Estimates for ideal, clean interfaces

tetragonal NbPd$_{3}$ (101)/monoclinic ZnWO$_{4}$ (110) was studied in estimated r2SCAN+rVV10 (remark: this method failed a lab check: work of separation), where its ideal work of separation equals 2.8 J m⁻².